palmierite-type tribarium phosphate, O_i defect
functional: ML-DD-RSH-CAM
remark: further charges may be stable
transition level above valence band (0/-1): 4.86 eV

trigonal Cd3Te2S (P3m1), S_Cd defect
functional: ML-r²SCAN with HSE06 band edges
remark: further charges may be stable
transition level above valence band (0/-1): 0.75 eV

monoclinic GaIn7O12 (C2/c), F_O defect
functional: ML-hybrid DFT (HSE06)
remark: further charges may be stable
transition level above valence band (0/-1): 3.18 eV

LaIn2O4I (P4/mmm), Al on La's site
functional: ML-r²SCAN with HSE06 band edges
remark: further charges may be stable
transition level above valence band (0/-1): 2.53 eV

Y2OS2 (P21/c), Mg on Y's site
functional: ML-DD-RSH-CAM
remark: further charges may be stable
transition level above valence band (0/-1): 0.54 eV

monoclinic ZrSe3 (zirconium triselenide) (P21/m), Ba_Se defect
functional: ML-DD-RSH-CAM
remark: further charges may be stable
transition level above valence band (0/-1): 0.96 eV

NaSi (C2/c), P on Si's site
functional: ML-hybrid DFT (HSE06)
remark: further charges may be stable
transition level above valence band (0/-1): 1.37 eV

monoclinic InYS3O12 (C2/c), O_i defect
functional: ML-hybrid DFT (HSE06)
remark: further charges may be stable
transition level above valence band (0/-1): 3.27 eV

rhombohedral BaGeF6 (barium hexafluorogermanate) (R-3m), O_F defect
functional: ML-hybrid DFT (HSE06)
remark: further charges may be stable
transition level above valence band (0/-1): 4.26 eV

tetragonal SrGe2As2 (P42mc), V_Sr defect
functional: ML-r²SCAN+rVV10 with HSE06 band edges
remark: further charges may be stable
transition level above valence band (0/-1): 0.01 eV

tetragonal InAcLi2Se4 (I-42m), In_Li defect
functional: ML-hybrid DFT (HSE06)
remark: further charges may be stable
transition level above valence band (0/-1): 2.54 eV

trigonal Cu2BaGeSe4 (P3121), Sb_Ge defect
functional: ML-hybrid DFT (HSE06)
remark: further charges may be stable
transition level above valence band (0/-1): 1.24 eV

SiP (Cmc21), Zn on P's site
functional: ML-r²SCAN+rVV10 with HSE06 band edges
remark: further charges may be stable
transition level above valence band (0/-1): 0.76 eV

CdTe (cadmium telluride) (F-43m, cubic), Au incorporated on the Te sublattice
functional: ML-r²SCAN+rVV10 with HSE06 band edges
remark: further charges may be stable
transition level above valence band (0/-1): 0.90 eV

orthorhombic WBe3N4 (Pnma), N_Be defect
functional: ML-r²SCAN with HSE06 band edges
remark: further charges may be stable
transition level above valence band (0/-1): 2.18 eV

tetragonal FeCaSrO3Cl (P4/nmm), V_O defect
functional: ML-hybrid DFT (HSE06)
remark: further charges may be stable
transition level above valence band (0/-1): 3.61 eV

InP (F-43m), Fe on In's site
functional: ML-r²SCAN+rVV10 with HSE06 band edges
remark: further charges may be stable
transition level above valence band (0/-1): 0.89 eV

Ba2B2O5 (barium pyroborate) (Immm, orthorhombic), Cu incorporated on the B sublattice
functional: ML-r²SCAN with HSE06 band edges
remark: further charges may be stable
transition level above valence band (0/-1): 2.21 eV

Ba2ZnMoO6 (Fm-3m), Li on Zn's site
functional: ML-DD-RSH-CAM
remark: further charges may be stable
transition level above valence band (0/-1): 1.37 eV

orthorhombic MgTa2O6 (magnesium tantalate) (Pbcn), Mg_Ta defect
functional: ML-r²SCAN with HSE06 band edges
remark: further charges may be stable
transition level above valence band (0/-1): 1.58 eV

triclinic Ga2V2ScMg4N9 (P-1), Si_N defect
functional: ML-hybrid DFT (HSE06)
remark: further charges may be stable
transition level above valence band (0/-1): 2.10 eV

monoclinic Hf(CO3)2 (hafnium carbonate) (P21/c), C_i defect
functional: ML-DD-RSH-CAM
remark: further charges may be stable
transition level above valence band (0/-1): 5.96 eV

orthorhombic BaZnF4 (barium zinc fluoride) (Cmc21), Te_F defect
functional: ML-r²SCAN with HSE06 band edges
remark: further charges may be stable
transition level above valence band (0/-1): 3.36 eV

orthorhombic Ag8GeS6, Sb_Ge defect
functional: ML-r²SCAN with HSE06 band edges
remark: further charges may be stable
transition level above valence band (0/-1): 1.26 eV